The following values are all machine-learning estimates of the named functional's results, rather than calculations or measurements. Some random noise has been added.

For the relaxed interfacial work of separation of Nb(110) on tetragonal zirconia-type HfO₂(101) with B impurities at 5.9e14 cm⁻² trapped beneath the film (remark: this method failed a lab check: a work of adhesion's change between two substrates), surrogate r2SCAN+rVV10 yields 1.4 J m-2.
The interface segregation energy that surrogate r²SCAN assigns to an extra N atom between lattice sites at the plane of contact between NbGe₂ and Si(110) (remark: an idealized interface) is about -1.0 eV.
Entry for the O vacancy paired with a Co interstitial defect in θ-Al2O3 (C2/m): surrogate HSE06 binding energy (positive if they attract) (between neutral defects) = 3.6 eV.
The value we adopt for the surrogate r²SCAN solute segregation energy (energy with the dopant at its preferred interface site less that with it in the semiconductor) of Mg substituting for Ge at the junction of Hf₂Au and Ge(110) (remark: an idealized interface) is -1.98 eV.
Applied to interstitial vanadium next to interstitial Ta in ZnTe (F-43m), surrogate HSE06 gives the pair binding energy (isolated defects minus complex) for neutral defects as about 1.91 eV.
The surrogate r²SCAN value of the interfacial segregation energy for an interface between ScGe and Si(001) containing the Co_i defect (remark: an idealized interface) is -1.65 eV.
Evaluating the binding energy (positive if they attract) (between neutral defects) for the H interstitial complexed with the Zr interstitial (Hᵢ–Zrᵢ) in zinc blende GaSb (F4̄3m) with surrogate HSE06 gives 2.0 eV.
According to surrogate r2SCAN+rVV10, the interfacial work of separation (both surfaces relaxed, impurity retained by the one that binds it more strongly) for the interface between Ag(001) and HfGeO₄(001) containing N at 1/3 monolayer coverage (remark: this method failed a lab check: a work of adhesion's change between two substrates) equals 0.56 J m-2.
Modelling the Al interstitial at the Cu/SiGe(110) interface (remark: an idealized interface) with surrogate r²SCAN, one finds that the interfacial segregation energy is -3.08 eV.
For a complex of a tellurium substitutional on oxygen and the fluorine interstitial in cuprite (Cu2O), the binding energy of the complex (neutral defects, > 0 is attractive) expected from surrogate HSE06 is 0.17 eV.
Surrogate HSE06 puts the sequential binding energy (energy with which the preformed neutral cluster holds one further neutral interstitial) for a single O interstitial attached to a dopant-vacancy complex of composition P3V in germanium at 1.26 eV.
For a system consisting of N at an interstitial site at the a-SnO₂/Si(001) interface (remark: an idealized interface; a learned potential made the glass), the surrogate r²SCAN bulk-to-interface transfer energy (dopant energy at the best interface site minus that in the semiconductor) is about -0.4 eV.
Density functional theory with surrogate HSE06 puts the pair binding energy (neutral charge states, negative if unbound) for the Cl-on-Se substitution as a nearest neighbour of one Hf atom adsorbed on the sheet in WSe₂ monolayer at 2.76 eV.
The predicted relaxed interfacial work of separation for the Ta(110)/tetragonal zirconia-type HfO₂(001) interface after the addition of 2.6e14 atoms/cm² of Cl (remark: this method failed a lab check: a work of adhesion's change between two substrates), using surrogate r2SCAN+rVV10, is 1.1 J m-2.
For the binding energy (positive if bound) for neutral defects for interstitial Co next to interstitial Ti in monoclinic ZrO2 (P21/c), the surrogate HSE06 value is 0.50 eV.
